Estimated by a model fitted to DFT

ML-estimated r²SCAN+rVV10 run on W5Si3(101) (I4/mcm) on MoO2(101) (P4_2/mnm) finished: work of separation = 3.24 J/m²
ML-estimated r²SCAN+rVV10 run on Rh(001) on Y2Si2O7(111) (thortveitite type) (remark: this method failed a lab check: a work of adhesion's change between two substrates) finished: work of separation = 1.11 J/m²
ML-estimated r²SCAN+rVV10 run on VIr3(110) (Pm-3m) on SrHg(110) (Pm-3m) finished: work of separation = 3.15 J/m²
ML-estimated r²SCAN+rVV10 run on Pt5Se4(001) (P2_1/c) on BiPO4(10-10) (P3_121) (remark: this method failed a lab check: work of separation) finished: work of separation = 0.46 J/m²
ML-estimated r²SCAN+rVV10 run on ScRh3(111) (Pm-3m) on BaMg2Sb2(0001) (P-3m1) (remark: this method failed a lab check: work of separation) finished: work of separation = 2.04 J/m²
ML-estimated r²SCAN+rVV10 run on NiAl(110) on CaZrO3(001) (orthorhombic perovskite structure) (remark: this method failed a lab check: a work of adhesion's change between two substrates) finished: work of separation = 1.35 J/m²
ML-estimated r²SCAN+rVV10 run on Pa-3 MgSe2(110) on Fd-3m C(111) finished: work of separation = 2.11 J/m²
ML-estimated r²SCAN+rVV10 run on Pd3S(111) (Cmcm) on Ga4GeO8(20-1) (C2/m) (remark: this method failed a lab check: work of separation) finished: work of separation = 0.93 J/m²
ML-estimated r²SCAN+rVV10 run on W(110) on Sr-ended SrHfO3(010) (orthorhombic perovskite structure) (remark: this method failed a lab check: a work of adhesion's change between two substrates) finished: work of separation = 1.23 J/m²
ML-estimated r²SCAN+rVV10 run on P63mc ZnO(0001)B on R-3m AgScO2(0001) finished: work of separation = 2.19 J/m²
ML-estimated r²SCAN+rVV10 run on YSi2(10-10) (P6/mmm) on RbI(110) (Fm-3m) (remark: this method failed a lab check: work of separation) finished: work of separation = 0.28 J/m²
ML-estimated r²SCAN+rVV10 run on Pmmn Cu3Ge(001) on Pnma Ni3B(010) finished: work of separation = 4.39 J/m²
ML-estimated r²SCAN+rVV10 run on TiAl(101) on MgO(110) (rock salt type) (remark: this method failed a lab check: a work of adhesion's change between two substrates) finished: work of separation = 1.92 J/m²
ML-estimated r²SCAN+rVV10 run on TaAs2(20-1) (C2/m) on Nb5Se4(110) (I4/m) finished: work of separation = 1.73 J/m²
ML-estimated r²SCAN+rVV10 run on TiSi2(010) (Cmcm) on SrTiN2(001) (P4/nmm) (remark: this method failed a lab check: work of separation) finished: work of separation = 1.12 J/m²
ML-estimated r²SCAN+rVV10 run on MgAu(100) (Pm-3m) on SrSn(111) (Cmcm) finished: work of separation = 1.6 J/m²
ML-estimated r²SCAN+rVV10 run on Fm-3m Co2FeAl(100) on Fm-3m Ca(110) finished: work of separation = 2.58 J/m²
ML-estimated r²SCAN+rVV10 run on RbAlF4(100) (P4/mbm) on CaCrO4(110) (I4_1/amd) finished: work of separation = 0.55 J/m²
ML-estimated r²SCAN+rVV10 run on NaAlF4(010) (Cmcm) on ZnSnF6(01-12) (R-3) finished: work of separation = 0.36 J/m²
ML-estimated r²SCAN+rVV10 run on Co2Si(100) (Pnma) on YbPd(110) (Pm-3m) finished: work of separation = 2.79 J/m²
ML-estimated r²SCAN+rVV10 run on Nb5N6(0001) (P6_3/mcm) on RuO2(101) (P4_2/mnm) finished: work of separation = 3.2 J/m²
ML-estimated r²SCAN+rVV10 run on C2/m TaSb2(20-1) on Fm-3m Pb(110) finished: work of separation = 1.04 J/m²
ML-estimated r²SCAN+rVV10 run on LiPb(11-20) (R-3m) on BaAg5(11-21) (P6/mmm) finished: work of separation = 1.12 J/m²
ML-estimated r²SCAN+rVV10 run on W(110) on In2O3(11−20) (corundum structure) (remark: this method failed a lab check: a work of adhesion's change between two substrates) finished: work of separation = 3.2 J/m²